Surrogate-model predictions

{"formula": "CuZn(110)–TaN-terminated Ta₂N(1̄21̄1) (ε-Fe2N structure) interface", "xc": "ML-estimated r2SCAN+rVV10", "remark": "this method has passed no lab check, and failed one on pairs that react", "work of separation (WoS) [J/m2]": 3.09}